Estimates, from a fitted model

ML-estimated energy gap [eV]
CsPr0.02Gd0.98S2 3.71
Tb4Ga0.9Al0.1SbS9 2.22
TlH12I4C4N5 2.35
Ga3O7Sb 4.40
cesium hafnium tungsten oxide (CsHf0.25W1.75O6) 3.44
zinc mercury telluride (Zn0.7Hg0.3Te) 1.15
cesium cadmium barium sulfide (Cs2Cd0.11Ba5.89S7) 3.46
PbIBr 2.92
hafnium iron sulfide (Hf0.96Fe0.04S2) 1.95
H2La4O9Sr2 4.96
YTa3S6.75O2.25 1.37
sodium neodymium chromium sulfide (Na2Nd2Cr2S7) 1.66
SrSn0.57Al0.43O3 4.45
ClPZn2 2.66
rubidium tin telluride (Rb4SnTe4) 1.71
Bi2N0.94O0.06Br3 1.75